# Learned estimates of DFT results for possibly hypothetical materials

With ML-r2SCAN+rVV10, we obtain for Bi<sub>2</sub>Ga<sub>4</sub>S<sub>9</sub> in P2<sub>1</sub>/m, No. 11 an electron effective mass m* of 0.60 m_e. With ML-r2SCAN+rVV10, we obtain for TaCl<sub>2</sub>F<sub>2</sub> in Immm, No. 71 an electron effective mass m* of 3.8 m_e. With ML-r2SCAN+rVV10, we obtain for RbLaSiS<sub>4</sub> in Pnma, No. 62 an electron effective mass m* of 1.75 m_e. With ML-r2SCAN+U+rVV10, we obtain for Fr<sub>2</sub>MoCl<sub>6</sub> in Fm-3m, No. 225 an electron effective mass m* of 6.8 m_e. With ML-r2SCAN+U, we obtain for Ga<sub>4</sub>Ti<sub>2</sub>O<sub>9</sub> in P-3c1, No. 165 an electron effective mass m* of 3.1 m_e. Calculations on SbIO<sub>2</sub> in P2<sub>1</sub>, No. 4 with ML-r2SCAN+rVV10 yield an electron effective mass m* of 0.63 m_e. With ML-r2SCAN+U+rVV10, we obtain for MnMoO3F·2H2O in P-1 an electron effective mass m* of 5.0 m_e. With ML-r2SCAN meta-GGA, we obtain for BaPbGa<sub>4</sub>O<sub>8</sub> in Imm2, No. 44 an electron effective mass m* of 1.25 m_e.